Surrogate-model predictions

| compound | functional | remark | work of separation [J/m²] |
|---|---|---|---|
| bcc W (110) grown on InTaO4 (010) | estimated r2SCAN+rVV10 | this method failed a lab check: work of separation | 2.15 |
| I4/mcm V5Si3(110) on Fm-3m ZrN(100) | estimated r2SCAN+rVV10 | - | 3.63 |
| Ru (0001) deposited on TaSi2 (10−11) | estimated r2SCAN+rVV10 | this method has passed no lab check, and failed one on pairs that react | 4.55 |
| Hf (0001) grown on FeP2 (010) | estimated r2SCAN+rVV10 | this method failed a lab check: work of separation | 4.09 |
| ErAs (100) grown on Sn (110) | estimated r2SCAN+rVV10 | - | 0.88 |
| NiAl (110) deposited on LiCl (110) | estimated r2SCAN+rVV10 | this method failed a lab check: a work of adhesion's change between two substrates | 0.36 |
| SrRuO3 (100) grown on YPt2 (110) | estimated r2SCAN+rVV10 | - | 3.59 |
| Al (100) grown on InGaSb2 (001) [zincblende (100)] | estimated r2SCAN+rVV10 | this method failed a lab check: work of separation | 1.06 |
| TaNi3 (001) grown on NiSi (011) | estimated r2SCAN+rVV10 | - | 3.81 |
| TiSi2 (111) [Fddd] grown on CuAu (001) | estimated r2SCAN+rVV10 | - | 3.09 |
| Co2MnSn (111) grown on TaB (111) | estimated r2SCAN+rVV10 | - | 4.83 |
| Fm-3m NaBr(100) on P213 ZrOS(100) | estimated r2SCAN+rVV10 | - | 0.84 |
| SrSn (010) grown on Sb2Te (0001) | estimated r2SCAN+rVV10 | - | 0.78 |
| HfW2 (110) grown on CaF2 (110) | estimated r2SCAN+rVV10 | this method failed a lab check: work of separation | 1.16 |
| BaNb4O6 (100) grown on LaN (100) | estimated r2SCAN+rVV10 | this method failed a lab check: work of separation | 2.17 |
| CoSi (100) grown on CoAl (100) | estimated r2SCAN+rVV10 | - | 4.93 |
| Rh (111) deposited on Ta3N5 (011) | estimated r2SCAN+rVV10 | this method failed its lab check | 2.1 |
| Gd2Ti2O7 (100) grown on CaO2 (001) | estimated r2SCAN+rVV10 | - | 0.96 |
| W5Si3 (110) grown on SrWO4 (112) | estimated r2SCAN+rVV10 | this method failed a lab check: work of separation | 1.21 |
| Nb2B3 (111) grown on TaC (100) | estimated r2SCAN+rVV10 | - | 2.86 |
| V2GaC (0001) grown on NiMnSb (100) | estimated r2SCAN+rVV10 | - | 4 |
| Cu3Au (111) deposited on ZrN (001) | estimated r2SCAN+rVV10 | this method has passed no lab check, and failed one on pairs that react | 2.3 |
| HgIn (10-14) grown on Ag2BaGeS4 (110) | estimated r2SCAN+rVV10 | this method failed a lab check: work of separation | 1.05 |
| K (110) deposited on Ti-terminated Ti3AlC2 (0001) | estimated r2SCAN+rVV10 | this method has passed no lab check, and failed one on pairs that react | 0.85 |